Properties predicted by machine learning for real and hypothetical materials (not simulated directly).

[ML-r2SCAN] Hf₃Ta₃Bi₂ [R32, rhombohedral]: formation energy from the elements = 0.02 eV per atom
[ML-r2SCAN+D3] amorphous As15Ge28Si16Te33Se8 (remark: a learned potential made the glass): estimated band gap (tail states excluded) = 1.16 eV
[ML-r2SCAN+rVV10] tin dioxide (100)/ruthenium ditelluride (100) (remark: this method failed a lab check): work of separation per unit area = 0.90 J/m^2
[ML-r2SCAN with hybrid band edges] a-Zn₀.₆Si₀.₄O₁.₄/silicon heterojunction (remark: a learned potential made the glass; this method failed a lab check): CBO (barrier for electrons) = 0.51 eV
[ML-r2SCAN with HSE06 band edges] SiO₂ [P3₂21, trigonal], B substitutional on Si (BSi) (remark: further charges may be stable): (0/-) thermodynamic transition level above the valence band edge = 2.77 eV
[ML-r2SCAN+rVV10] ZnGeSbAs [R3m] (remark: without LO-TO splitting): ω_max(Γ) = 259 cm-1
[ML-r2SCAN+rVV10] (TiO₂)₀.₅₂(CaO)₀.₂₆(HfO₂)₀.₂₂ glass (remark: a learned potential made the glass): tensile modulus = 110 GPa
[ML-r2SCAN+rVV10 with HSE06 band edges] BS [R-3m, rhombohedral], N substitutional on S (NS) (remark: further charges may be stable): (0/-) thermodynamic transition level above the valence band edge = 0.73 eV
[ML-r2SCAN+rVV10] Ca₂Sb₂AsI (100) [C2/c, monoclinic]: ionization energy = 4.36 eV
[ML-HSE06 + spin-orbit coupling] Al0.625Ga0.375As/In0.5625Ga0.4375As0.625Sb0.375 on Ge(110) (remark: this method failed a lab check): conduction band step from Al₀.₆₂₅Ga₀.₃₇₅As to In₀.₅₆₂₅Ga₀.₄₃₇₅As₀.₆₂₅Sb₀.₃₇₅ = -0.63 eV
[ML-BEEF-vdW, on RPBE's structures] Zr₆Nb₃C₂N₇ (20-21) [P-6m2, hexagonal]: adsorption energy ΔE_H calculated with the BEEF-vdW functional = -0.95 eV
[ML-r2SCAN+rVV10] iron(110)/lithium fluoride (001) interface (remark: this method failed a lab check): interface separation energy = 0.40 J/m^2